Machine-learning estimates, not calculations

Compound & Method & Remark & W_sep [J/m2] \\
\hline
film of niobium(110) on Ho2O2Se(01-11) & ML-predicted r2SCAN+rVV10 & this method failed a lab check: work of separation & 2.1 \\
film of lanthanum tantalate (100) on lanthanum rhodate (100) & ML-predicted r2SCAN+rVV10 & - & 1.4 \\
Pm-3n Nb3Sn(111) on I4/mcm RbN3(100) & ML-predicted r2SCAN+rVV10 & this method failed a lab check: work of separation & 1.1 \\
film of platinum manganese (101) on terbium(10-10) & ML-predicted r2SCAN+rVV10 & - & 3.6 \\